Values estimated by a neural network for materials that may not exist.

Calculations on Zr(0001) on YAlO3(010) (orthorhombic perovskite structure) with ML-r²SCAN+rVV10 with HSE06 band edges yield an n-type SBH of 3.15 eV.
With ML-r²SCAN+rVV10 with HSE06 band edges, we obtain for a film of Os(0001) on LiTaO3(10−10) an n-type SBH of 1.72 eV.
Calculations on a film of Cu3Au(111) on MgF2(101) with ML-r²SCAN+rVV10 with HSE06 band edges yield an n-type SBH of 3.47 eV.
With ML-r²SCAN+rVV10 with HSE06 band edges, we obtain for a film of Ni(001) on Bi2O3(−101) an n-type SBH of 1.48 eV.
Calculations on a film of Cu(111) on AlF3(01−12) with ML-r²SCAN+rVV10 with HSE06 band edges yield an n-type SBH of 2.03 eV.
Calculations on In(101) on Ti-ended PbTiO3(100) (tetragonal perovskite structure) with ML-r²SCAN+rVV10 with HSE06 band edges yield an n-type SBH of 0.61 eV.
With ML-r²SCAN+rVV10 with HSE06 band edges, we obtain for Fe(110) on WO3(−101) (monoclinic tungsten trioxide structure) an n-type SBH of -0.06 eV.
Calculations on a film of Pb(111) on KCl(001) with ML-r²SCAN+rVV10 with HSE06 band edges yield an n-type SBH of 2.89 eV.